Estimates for ideal, clean interfaces

Ru2Si(010) on a Ti2O3(01-12) substrate was studied in surrogate r2SCAN+rVV10, where its W_sep equals 2.8 J/m². P-4m2 AlInP2(001) [zincblende (100)] on Fm-3m MgS(100) was studied in surrogate r2SCAN+rVV10, where its W_sep equals 0.4 J/m². Pb(111) on TiSi(110) (FeB structure) was studied in surrogate r2SCAN+rVV10 (remark: this method has passed no lab check, and failed one on pairs that react), where its W_sep equals 1.3 J/m². YAg(110) on a CuTe(001) substrate was studied in surrogate r2SCAN+rVV10, where its W_sep equals 1.5 J/m². Within surrogate r2SCAN+rVV10, SrPd2(111) on a CdAs2(100) substrate (remark: this method failed a lab check: work of separation) is found to have a W_sep of 1.9 J/m². Within surrogate r2SCAN+rVV10, AgMg(110) bonded to B-terminated AlB2(0001) (remark: this method has passed no lab check, and failed one on pairs that react) is found to have a W_sep of 2.4 J/m². Cmcm CaTi2O4(001) on Pmc21 AlGaN2(010) [wurtzite (10-10)] was studied in surrogate r2SCAN+rVV10 (remark: this method failed a lab check: work of separation), where its W_sep equals 2.6 J/m². YPt3(100) on a KAs(001) substrate was studied in surrogate r2SCAN+rVV10 (remark: this method failed a lab check: work of separation), where its W_sep equals 1 J/m².